Q: What does ML-HSE06 give for BiAtCl₂ (C2/m)?
A: The normal-incidence reflectivity from ε_∞ is 0.147.

Q: What does ML-r2SCAN give for SrPd3Ag2 (P6/mmm)?
A: The CIE 1976 lightness is 80.0.

Task: estimate the ML-r2SCAN result for PdHfAl₆ intermetallic (P4/mmm).
Answer: ε_2 at 1.25 eV excluding the intraband (Drude) term 35.8

Q: What does ML-r²SCAN+rVV10 give for Sr₂ScTlRh₂ intermetallic (R3m)?
A: The ε_2 at 5 eV excluding the intraband (Drude) term is 4.65.

Task: estimate the ML-r2SCAN result for ScPdGa₂ intermetallic (P4/mmm).
Answer: D(E_F) 0.426 per eV per atom

Q: What does ML-r²SCAN+rVV10 give for the (001) ordered MgSSe₃ surface (C2/m)?
A: The isotropic surface stress f (tensile positive) is 0.09 N/m.

Q: What does ML-r2SCAN give for Sr₄Al₆Ga₂Ag₆Te (P4/nmm)?
A: The maximum Drude plasma frequency is 5.22 eV.

Q: What does ML-r2SCAN give for WSiCr₂ (P4/mmm)?
A: The ε_2 at 1.5 eV excluding the intraband (Drude) term is 30.9.

Task: estimate the ML-r2SCAN result for Sr₄Cu₃CS₂O₇ (P2₁/m).
Answer: D(E_F) 0.108 per eV per atom

Task: estimate the ML-r2SCAN result for ThRh₂Fe₃ intermetallic (P6/mmm).
Answer: ρ_0λ along the best axis 11.9 ×10⁻¹⁶ Ω m²

Task: estimate the ML-r2SCAN result for Ag3Au2In2 (C2/m).
Answer: reflectivity for light of wavelength 650 nm 79.1 %

Q: What does ML-r²SCAN+rVV10 with HSE06 band edges give for Ni at the Zn position in ordered Hg₀.₅Zn₀.₅Se (Pna2₁) (growth conditions most conducive to defect formation) (remark: further charges may be stable)?
A: The formation energy in the +2 charge state with the Fermi level at the valence band maximum is 0.86 eV.

Q: What does ML-r²SCAN+rVV10 shifted to the HSE06 gap give for Sr₃O₂Br₂ (Pnma)?
A: The direct absorption edge (α = 1 μm⁻¹) is 4.75 eV.

Q: What does ML-r²SCAN+rVV10 give for C₁₀H₁₀N₂O₇S₂Cd₂ (C2/c)?
A: The crystal binding energy relative to isolated atoms is 4.69 eV/atom.

Task: estimate the ML-r²SCAN+rVV10 shifted to the HSE06 gap result for cesium lead bromide (Cs₂PbBr₄) (C2/m).
Answer: birefringence Δn at long wavelengths 0.062

Task: estimate the ML-r²SCAN+U result for YSc₈Ga₃Fe₄O₂₄ (P-1).
Answer: B/G ratio 2.15